Machine-learning estimates, not calculations

Task: estimate the estimated r2SCAN+rVV10 result for cubic YPd3(110) on top of orthorhombic ScAlN2(110) [wurtzite (10-10)] (remark: this method failed a lab check: work of separation).
Answer: work of separation 2.3 J/m²

Task: estimate the estimated r2SCAN+rVV10 result for orthorhombic Ru5Si3(110) on top of fcc Pt(110).
Answer: work of separation 5.15 J/m²

Q: What does estimated r2SCAN+rVV10 give for bcc Li(110) on top of CsCl-type YbPd(111)?
A: The work of separation is 2.01 J/m².

Task: estimate the estimated r2SCAN+rVV10 result for Fm-3m Ir(100) on F-43m AlAs(100) (remark: this method failed a lab check: work of separation).
Answer: work of separation 3.76 J/m²

Task: estimate the estimated r2SCAN+rVV10 result for hexagonal Ru(10-10) on top of cubic ScNiSb(110) (remark: this method failed a lab check: work of separation).
Answer: work of separation 3.61 J/m²

Task: estimate the estimated r2SCAN+rVV10 result for trigonal Co2AlSi2(0001) on top of CaFe2O4-type SrY2O4(100) (remark: this method failed a lab check: work of separation).
Answer: work of separation 1.09 J/m²

Task: estimate the estimated r2SCAN+rVV10 result for β′-NbRu(101) on top of tetragonal PbClF(001) (remark: this method failed a lab check: work of separation).
Answer: work of separation 1.09 J/m²

Task: estimate the estimated r2SCAN+rVV10 result for P-3m1 TiTe2(0001) on R-3m Ba3As2O8(0001) (remark: this method failed a lab check: work of separation).
Answer: work of separation 0.25 J/m²

Q: What does estimated r2SCAN+rVV10 give for tetragonal Mo5Si3(101) on top of oP10-CrB4(001)?
A: The work of separation is 4.61 J/m².

Q: What does estimated r2SCAN+rVV10 give for cubic TaC(100) on top of B2 ErMg(110)?
A: The work of separation is 2.68 J/m².

Q: What does estimated r2SCAN+rVV10 give for a Rh(111)/Mo-terminated Mo3Si(001) stack (remark: this method has passed no lab check, and failed one on pairs that react)?
A: The work of separation is 4.37 J/m².

Q: What does estimated r2SCAN+rVV10 give for hexagonal Ru(10-11) on top of cubic HoTl(110)?
A: The work of separation is 3.73 J/m².

Q: What does estimated r2SCAN+rVV10 give for orthorhombic Ag3Sn(100) on top of orthorhombic LaYO3(110) (remark: this method failed a lab check: work of separation)?
A: The work of separation is 0.85 J/m².

Task: estimate the estimated r2SCAN+rVV10 result for antifluorite Mg2Si(111) on top of monoclinic Ga2Se3(010).
Answer: work of separation 0.86 J/m²

Task: estimate the estimated r2SCAN+rVV10 result for anti-ThCr2Si2-type Gd2BiO2(101) on top of bcc W(110).
Answer: work of separation 2.42 J/m²

Q: What does estimated r2SCAN+rVV10 give for fcc Ag(111) on top of L12 VRh3(100)?
A: The work of separation is 3.3 J/m².

Q: What does estimated r2SCAN+rVV10 give for hcp Lu(0001) on top of cubic LaTe(100)?
A: The work of separation is 1.49 J/m².

Task: estimate the estimated r2SCAN+rVV10 result for Pnma Ir2Si(010) on C2/c BiVO4(010) (remark: this method failed a lab check: work of separation).
Answer: work of separation 1.21 J/m²

Task: estimate the estimated r2SCAN+rVV10 result for Fm-3m NbC(100) on Pm-3m TiRu(111).
Answer: work of separation 3.32 J/m²

Task: estimate the estimated r2SCAN+rVV10 result for D03 LaMg3(110) on top of fcc Cu(100).
Answer: work of separation 2.6 J/m²

Task: estimate the estimated r2SCAN+rVV10 result for cubic Fe(110) on top of tetragonal ZnSnP2(110) (remark: this method failed a lab check: work of separation).
Answer: work of separation 2.76 J/m²

Task: estimate the estimated r2SCAN+rVV10 result for tetragonal HfSiS(001) on top of hexagonal TaSi2(0001).
Answer: work of separation 1.03 J/m²

Q: What does estimated r2SCAN+rVV10 give for CrB-type NiB(111) on top of tetragonal InBi(001)?
A: The work of separation is 0.78 J/m².

Task: estimate the estimated r2SCAN+rVV10 result for an Y(0001)/TiAl-terminated Ti3AlN(001) stack (remark: this method has passed no lab check, and failed one on pairs that react).
Answer: work of separation 2.49 J/m²